Machine-learning estimates (not simulated directly):

With ML-r2SCAN+rVV10, we obtain for AgPdPaS3 in Cmcm an effective hole mass of 1.30 m₀.
Calculations on C16H13BrS2 in P21 with ML-r2SCAN+rVV10 yield an effective hole mass of 7.6 m₀.
With ML-r2SCAN+U, we obtain for Tm$_3$AlO$_6$ in P2$_1$/c, No. 14 an effective hole mass of 2.61 m₀.
With ML-r2SCAN+rVV10, we obtain for BaUP$_2$Te$_8$ in P4$_2$/mbc, No. 135 an effective hole mass of 2.98 m₀.
Calculations on Ca$_2$BiTaO$_6$ in P2$_1$/c, No. 14 with ML-DFT (r2SCAN) yield an effective hole mass of 0.91 m₀.
Calculations on ZnH$_2$Se$_2$O$_8$ in P2$_1$/c, No. 14 with ML-DFT (r2SCAN) yield an effective hole mass of 5.7 m₀.
Calculations on YCuTe2 in P2/m with ML-r2SCAN+rVV10 yield an effective hole mass of 0.41 m₀.
With ML-r2SCAN+rVV10, we obtain for C$_{20}$H$_{22}$Br$_2$N$_2$O$_2$ in P$\bar{1}$, No. 2 an effective hole mass of 7.0 m₀.
Calculations on In$_3$SiSnF$_{11}$ in P4$_1$, No. 76 with ML-r2SCAN+rVV10 yield an effective hole mass of 4.8 m₀.
Calculations on Rb$_3$YHf$_3$Sc$_2$S$_{12}$ in Imma, No. 74 with ML-DFT (r2SCAN) yield an effective hole mass of 0.94 m₀.
With ML-r2SCAN+rVV10, we obtain for Cs$_2$CaO$_2$ in P2$_1$2$_1$2$_1$, No. 19 an effective hole mass of 8.6 m₀.
Calculations on BaTiCl$_6$ in Fm$\bar{3}$m, No. 225 with ML-r2SCAN+U yield an effective hole mass of 3.04 m₀.
With ML-DFT (r2SCAN), we obtain for AlSn$_2$NbO$_6$ in R3, No. 146 an effective hole mass of 0.73 m₀.
With ML-DFT (r2SCAN), we obtain for InTcF$_6$ in R$\bar{3}$m, No. 166 an effective hole mass of 7.5 m₀.
With ML-r2SCAN+rVV10, we obtain for C13H14BrClO3S in P-1 an effective hole mass of 10.0 m₀.
With ML-r2SCAN+U, we obtain for Ti$_2$Fe$_6$Sb$_3$O$_{16}$ in P321, No. 150 an effective hole mass of 14.1 m₀.